Surrogate-model predictions for real and hypothetical materials (not first-principles results).

We ran ML-r2SCAN+rVV10 on TaN(10-11) [P-62m] deposited on hexagonal InN(10-10) and found that its d_min (film–substrate) is 1.9 angstrom.

We ran ML-r2SCAN+rVV10 on Pm-3m HoHg(110) on Cmce Ba2PdF6(100) and found that its d_min (film–substrate) is 2.1 angstrom.

We ran ML-r2SCAN+rVV10 on hexagonal MnTe(10-10) deposited on hexagonal C(0001) and found that its d_min (film–substrate) is 3.7 angstrom.

When cubic C(111) deposited on cubic NdPt2(110) is calculated with ML-r2SCAN+rVV10, the d_min (film–substrate) is 2.1 angstrom.

We ran ML-r2SCAN+rVV10 on hexagonal Pd2Si(11-21) deposited on cubic NiO(100) and found that its d_min (film–substrate) is 1.8 angstrom.

When rhombohedral GeTe(11-20) deposited on InSe(0001) [P-6m2] is calculated with ML-r2SCAN+rVV10, the d_min (film–substrate) is 3.6 angstrom.

When tetragonal NbP(001) deposited on tetragonal HfSiO4(110), coincidence cell 2 is calculated with ML-r2SCAN+rVV10, the d_min (film–substrate) is 2.1 angstrom.

We ran ML-r2SCAN+rVV10 on tetragonal SnO2(100) deposited on cubic CoSi2(111) and found that its d_min (film–substrate) is 1.6 angstrom.

We ran ML-r2SCAN+rVV10 on hexagonal GaN(0001)A deposited on cubic HoTe(100) and found that its d_min (film–substrate) is 2.1 angstrom.

When orthorhombic LaYO3(100) deposited on cubic Cs2TeCl6(110) is calculated with ML-r2SCAN+rVV10, the d_min (film–substrate) is 2.6 angstrom.

We ran ML-r2SCAN+rVV10 on cubic Ca2Ta2O7(110) deposited on cubic La2Hf2O7(110) and found that its d_min (film–substrate) is 2.0 angstrom.

When trigonal Pr2O2Se(01-11) deposited on cubic Si(100) is calculated with ML-r2SCAN+rVV10, the d_min (film–substrate) is 1.7 angstrom.